Crystal  Symmetry  Case  Method  Lattice thermal conductivity [W/m-K]
MnB2O4  C2/c  at 300 K  ML-r2SCAN+U  10